{"formula": "Hf2In3C4", "sg": "P63/mmc", "case": "(0001) surface", "xc": "an ML model of the study of adsorption in HSE06+D4 (starting from r2SCAN's structures)", "adsorption energy of CO by HSE06+D4 [eV]": -0.20}
{"formula": "glassy Zr62Ir14Si5P19 (at.%)", "xc": "ML-DFT (r2SCAN)", "remark": "a learned potential made the glass; the modulus is about 15% above a fully relaxed glass's", "Young's modulus [GPa]": 121}
{"formula": "molybdenum", "sg": "Im-3m", "case": "dilute limit of Zr doping", "xc": "ML-DFT (r2SCAN)", "heat of solution from its element [eV]": -0.18}
{"formula": "CaIr2B2", "sg": "I4/mmm", "xc": "ML-DFT (r2SCAN)", "remark": "without LO-TO splitting", "highest zone-center phonon frequency [cm-1]": 623}
{"formula": "Al0.375Ga0.625As0.9375P0.0625/AlP interface on a (001) GaAs substrate", "xc": "ML-HSE06 + spin-orbit coupling", "remark": "this method failed a lab check", "hole barrier from the first layer into the second [eV]": 0.69}
{"formula": "Sm3Zn4In2Ag5Se14", "sg": "P21/m", "xc": "ML-DFT (r2SCAN)", "electronic permittivity": 8.3}
{"formula": "Pm-3m NiAl(111) on P42/mnm SnO2(110)", "xc": "ML-r2SCAN+rVV10 with HSE06 band edges", "remark": "this method failed a lab check", "electron barrier [eV]": -0.35}
{"formula": "BaMg2PtZn", "sg": "Amm2", "xc": "ML-DFT (r2SCAN)", "plasma frequency [eV]": 3.85}
{"formula": "InAlN (In fraction 0.3125)/Mg0.3125Cd0.125Zn0.5625O interface on a (10−10) ZnO substrate", "xc": "ML-HSE06 + spin-orbit coupling", "remark": "this method failed a lab check", "hole barrier from the first layer into the second [eV]": 0.08}
{"formula": "Ti3Pt5/GaP(001) Schottky contact", "xc": "ML-DFT (r2SCAN)", "interface energy [J/m²]": 0.91}
{"formula": "Ge", "sg": "I4/mmm", "case": "dilute Ba solute", "xc": "ML-DFT (r2SCAN)", "heat of solution from its element [eV]": 1.43}
{"formula": "Be4Mo3TeO16", "sg": "P2", "case": "neutral missing O atom (VO), O-rich chemical potentials", "xc": "ML-DFT (r2SCAN)", "formation energy [eV]": 1.69}
{"formula": "Ba3Ag2Zn9", "sg": "Immm", "case": "Ag–Zn antisite pair, charge: 0", "xc": "ML-DFT (r2SCAN)", "energy to exchange two nearby atoms [eV]": -0.14}
{"formula": "Ca3AlSb3", "sg": "Pnma", "case": "(010) surface", "xc": "ML-DFT (r2SCAN)", "surface energy [J/m2]": 0.59}
{"formula": "WS2(0001) (P63/mmc) on top of RbTmO2(0001) (R-3m)", "xc": "ML-r2SCAN+rVV10", "remark": "this method failed a lab check", "work of separation [J/m²]": 0.33}
{"formula": "Ge28Sb30S42 glass (at.%)", "xc": "ML-r2SCAN+rVV10", "remark": "a learned potential made the glass", "Young's modulus [GPa]": 29.4}
{"formula": "Ag2MgGeSe2S2", "sg": "Pmn21", "case": "(010) surface", "xc": "ML-DFT (r2SCAN)", "ionization energy [eV]": 5.61}
{"formula": "C16H40Tl6Mg4O5", "sg": "I-4", "xc": "ML-hybrid DFT (HSE06)", "estimated band gap [eV]": 3.76}
{"formula": "Ta3N5", "sg": "Cmcm", "case": "(110) surface, from the bulk band edges", "xc": "ML-DFT (r2SCAN)", "ionization energy [eV]": 5.87}
{"formula": "Y5ThTiN7", "sg": "I4/m", "xc": "ML-DFT (r2SCAN)", "shear modulus [GPa]": 121}
{"formula": "HgCd3S4", "sg": "P-43m", "case": "Dy on Cd's site", "xc": "ML-hybrid DFT (HSE06)", "remark": "further charges may be stable; 4f levels left out", "transition level above valence band (+1/0) [eV]": 1.65}
{"formula": "GdHfSbO6", "sg": "P312", "xc": "ML-DFT (r2SCAN)", "mean lattice thermal conductivity with one isotope of each element at 300 K by the Boltzmann equation in r2SCAN [W/(m K)]": 8.2}
{"formula": "Ce6Ge2As3Se", "sg": "C2/m", "xc": "ML-r2SCAN+rVV10", "plasma frequency [eV]": 1.31}
{"formula": "Fe4Ag2WO10", "sg": "P21/m", "xc": "ML-r2SCAN+U", "shear modulus [GPa]": 33.3}